Estimated by a model fitted to DFT

{"compound": "FeB-type TiSi(210)–Cu3Au(111) interface", "method": "estimated r²SCAN+rVV10", "remark": "this method has passed no lab check, and failed one on pairs that react", "interface separation energy [J m-2]": 2.8}
{"compound": "Be(10-10) [P6_3/mmc] on a CaH2(001) [Pnma] substrate", "method": "estimated r²SCAN+rVV10", "remark": "this method failed a lab check: work of separation", "work of separation per unit area [J m-2]": 1.3}
{"compound": "ErNiSb(110) [F-43m] on a SnF3(110) [Fm-3m] substrate", "method": "estimated r²SCAN+rVV10", "work of separation per unit area [J m-2]": 2.1}
{"compound": "I41md NbP(103) on I4/mcm Mo5Ge3(100)", "method": "estimated r²SCAN+rVV10", "work of separation per unit area [J m-2]": 2.2}